tetragonal TiNbMnRh intermetallic (space group P4mm), (100) face by ML-r2SCAN → workfunction 3.80 eV
CaLa3Fe3Si8Ru4 (space group P4/mmm) by ML-r2SCAN → ρ(300 K) 56 μΩ cm